- Ba2CaAs4 in Fdd2, As-site Sn: ML-HSE06 (remark: further charges may be stable) transition level below conduction band (0/-1) 0.46 eV
- stannite-type Ag2ZnGeSe4, Ag monovacancy: ML-r²SCAN with HSE06 band edges (remark: further charges may be stable) transition level below conduction band (0/-1) 0.76 eV
- NbOF3 in P2_1/c, O antisite on the F site: ML-HSE06 (remark: further charges may be stable) transition level below conduction band (0/-1) 3.08 eV
- CdInPSe in R3m, Li on Cd's site: ML-HSE06 (remark: further charges may be stable) transition level below conduction band (0/-1) 1.30 eV
- Ba3W2O9 in R-3c, K on Ba's site: ML-HSE06 (remark: further charges may be stable) transition level below conduction band (0/-1) 3.99 eV
- Cu2CdSnSe3S in Cm, Sn-site Pr: ML-r²SCAN with HSE06 band edges (remark: further charges may be stable; 4f levels left out) transition level below conduction band (0/-1) 0.70 eV
- CsThF5 in Cmce, Th-site Nb: ML-r²SCAN with HSE06 band edges (remark: further charges may be stable) transition level below conduction band (0/-1) 2.04 eV
- CuCdGaS3 in Cm, Mg on Ga's site: ML-r²SCAN with HSE06 band edges (remark: further charges may be stable) transition level below conduction band (0/-1) 1.23 eV
- Ru2Ge3 in Pbcn, Ge-site Al: ML-DD-RSH-CAM (remark: further charges may be stable) transition level below conduction band (0/-1) 0.86 eV
- MgGeAsP in I2_12_12_1, P monovacancy: ML-r²SCAN+rVV10 with HSE06 band edges (remark: further charges may be stable) transition level below conduction band (0/-1) 1.02 eV
- K2Mo3S4 in R-3, S antisite on the Mo site: ML-r²SCAN with HSE06 band edges (remark: further charges may be stable) transition level below conduction band (0/-1) 0.75 eV
- BaZn2(PO4)2 in P2_1/c, O-site Cl: ML-HSE06 (remark: further charges may be stable) transition level below conduction band (0/-1) 2.10 eV